Surrogate-model predictions

P4/mmm TiAl(001) on Pm-3m Ni3Si(100) | estimated r²SCAN+rVV10 | work per unit area to separate the interface into two free surfaces 5.63 J/m2
I4/m Zr5Te4(110) on P4/nmm BaHCl(101) | estimated r²SCAN+rVV10 (remark: this method failed a lab check: work of separation) | work per unit area to separate the interface into two free surfaces 0.55 J/m2
platinum diselenide (0001)/scandium vanadate (101) junction | estimated r²SCAN+rVV10 (remark: this method failed a lab check: work of separation) | work per unit area to separate the interface into two free surfaces 0.39 J/m2
TmAu(110)/copper indium sulfide (101) junction | estimated r²SCAN+rVV10 (remark: this method failed a lab check: work of separation) | work per unit area to separate the interface into two free surfaces 2.01 J/m2